bilayer PtTe | ML-r²SCAN+rVV10 (remark: this method failed a lab check) | work of adhesion 0.71 J/m²